All results below come from a machine-learned surrogate that estimates what the named method would give; none is a calculation or measurement. Some random noise has been added.

The short answer is that the surrogate r2SCAN meta-GGA dopant segregation energy (positive if the dopant prefers the semiconductor interior to every interface site) for Pt (fcc) on Si(110) with the S_Si substitutional defect at the interface (remark: an idealized interface) is -2.3 eV.
Using surrogate HSE06 hybrid DFT, we find that the binding energy (positive if they attract) (between neutral defects) for O on S's site next to interstitial Au in 2H-WS2 (P63/mmc) is 0.7 eV.
According to surrogate HSE06 hybrid DFT, the binding energy Eb for neutral defects (energy cost of separating the pair) for the (Ag_Ge–Ni_Ge) defect complex in rutile GeO₂ equals 0.4 eV.
Method: surrogate r2SCAN meta-GGA; property: work of adhesion (energy per area to part the interface into relaxed surfaces, leaving the impurity where the energy is lower); structure: Pt(111) on LaInO3(001) with 3/4 ML of Si trapped beneath the film (remark: not checked against measurements); value: 1.9 J m-2.
The predicted segregation energy (final minus initial energy as the dopant leaves the semiconductor interior for the best interface site) for substitutional C located at the SiGe(110)/Yb boundary (remark: an idealized interface), using surrogate r2SCAN meta-GGA, is -0.6 eV.
Turning to a Be(Si)-H(C) pair in 4H-SiC, the surrogate HSE06 hybrid DFT pair binding energy (> 0 is attractive) for neutral pair from neutral constituents amounts to 2.57 eV.
Density functional theory with surrogate HSE06 hybrid DFT puts the binding energy (positive if they attract) (between neutral defects) for a Fe–Mn defect pair (Fe_Hf–Mn_i) in monoclinic Hf1 O4 Zr1 (Pc, compositionally ordered alloy) at 6.3 eV.
As for Cu on C's site next to Ti on C's site in C (Fd-3m), the pair binding energy (neutral pair from neutral constituents, energy cost of separating the pair) with surrogate HSE06 hybrid DFT comes out at 1.45 eV.
Within the surrogate r2SCAN meta-GGA approximation, the dopant segregation energy for substitutional Al at the Mg/Si(111) interface (remark: an idealized interface) takes the value -1.4 eV.
If you need the relaxed work of separation (impurity left on the energetically preferred surface) for the Pd(001)/polar orthorhombic hafnia-type HfO2(210) boundary decorated with 0.94 ML of C (remark: not checked against measurements), surrogate r2SCAN meta-GGA gives about 1.2 J m-2.
